# Properties predicted by machine learning for possibly hypothetical materials (not simulated directly)

[ML-HSE06+SOC] InₓGa₁₋ₓAs (x = 0.1875)/AlAs₁₋ₓPₓ (x = 0.0625) heterojunction on AlP(001) (remark: this method failed a lab check): electron barrier from In₀.₁₈₇₅Ga₀.₈₁₂₅As into AlAs₀.₉₃₇₅P₀.₀₆₂₅ = -0.18 eV
[ML-HSE06+SOC] CdS0.625Te0.375/In0.25Al0.25Ga0.5Sb on AlP0.3125Sb0.6875(110) (remark: this method failed a lab check): electron barrier from CdS₀.₆₂₅Te₀.₃₇₅ into In₀.₂₅Al₀.₂₅Ga₀.₅Sb = 0.61 eV
[ML-HSE06+SOC] In0.1875Al0.25Ga0.5625As/Al0.5625Ga0.4375As on GaAs(001) (remark: this method failed a lab check): electron barrier from In₀.₁₈₇₅Al₀.₂₅Ga₀.₅₆₂₅As into Al₀.₅₆₂₅Ga₀.₄₃₇₅As = 0.27 eV
[ML-HSE06+SOC] InAs₁₋ₓPₓ (x = 0.3125)/In₀.₁₈₇₅Al₀.₇₅Ga₀.₀₆₂₅As₀.₆₈₇₅Sb₀.₃₁₂₅ heterojunction on InP(001) (remark: this method failed a lab check): electron barrier from InAs₀.₆₈₇₅P₀.₃₁₂₅ into In₀.₁₈₇₅Al₀.₇₅Ga₀.₀₆₂₅As₀.₆₈₇₅Sb₀.₃₁₂₅ = 0.98 eV
[ML-HSE06+SOC] InₓGa₁₋ₓSb (x = 0.625)/InₓAl₁₋ₓSb (x = 0.5625) heterojunction on AlSb(001) (remark: this method failed a lab check): electron barrier from In₀.₆₂₅Ga₀.₃₇₅Sb into In₀.₅₆₂₅Al₀.₄₃₇₅Sb = 0.54 eV
[ML-HSE06+SOC] In₀.₃₇₅Ga₀.₆₂₅As₀.₅₆₂₅P₀.₄₃₇₅/AlAs₁₋ₓPₓ (x = 0.5) heterojunction on GaAs(110) (remark: this method failed a lab check): electron barrier from In₀.₃₇₅Ga₀.₆₂₅As₀.₅₆₂₅P₀.₄₃₇₅ into AlAs₀.₅P₀.₅ = 0.01 eV
[ML-HSE06+SOC] InₓAl₁₋ₓAs (x = 0.25)/In₀.₄₃₇₅Ga₀.₅₆₂₅As₀.₇₅Sb₀.₂₅ heterojunction on InP(110) (remark: this method failed a lab check): electron barrier from In₀.₂₅Al₀.₇₅As into In₀.₄₃₇₅Ga₀.₅₆₂₅As₀.₇₅Sb₀.₂₅ = -0.62 eV
[ML-HSE06+SOC] GaAs₁₋ₓPₓ (x = 0.5)/GaAs₁₋ₓPₓ (x = 0.1875) heterojunction on GaP(001) (remark: this method failed a lab check): electron barrier from GaAs₀.₅P₀.₅ into GaAs₀.₈₁₂₅P₀.₁₈₇₅ = -0.03 eV
[ML-HSE06+SOC] In0.4375Ga0.5625As0.625P0.375/In0.375Ga0.625As0.25P0.75 on GaAs(001) (remark: this method failed a lab check): electron barrier from In₀.₄₃₇₅Ga₀.₅₆₂₅As₀.₆₂₅P₀.₃₇₅ into In₀.₃₇₅Ga₀.₆₂₅As₀.₂₅P₀.₇₅ = 0.22 eV
[ML-HSE06+SOC] Ge/AlₓGa₁₋ₓAs (x = 0.25) heterojunction on Si₀.₇₅Ge₀.₂₅(001) (remark: this method failed a lab check): electron barrier from Ge into Al₀.₂₅Ga₀.₇₅As = 0.04 eV
[ML-HSE06+SOC] In₀.₃₁₂₅Al₀.₆₈₇₅As₀.₉₃₇₅P₀.₀₆₂₅/InAs₁₋ₓPₓ (x = 0.75) heterojunction on InP(001) (remark: this method failed a lab check): electron barrier from In₀.₃₁₂₅Al₀.₆₈₇₅As₀.₉₃₇₅P₀.₀₆₂₅ into InAs₀.₂₅P₀.₇₅ = -0.63 eV
[ML-HSE06+SOC] InₓGa₁₋ₓAs (x = 0.875)/In₀.₅₆₂₅Al₀.₄₃₇₅As₀.₇₅Sb₀.₂₅ heterojunction on InP(001) (remark: this method failed a lab check): electron barrier from In₀.₈₇₅Ga₀.₁₂₅As into In₀.₅₆₂₅Al₀.₄₃₇₅As₀.₇₅Sb₀.₂₅ = 0.65 eV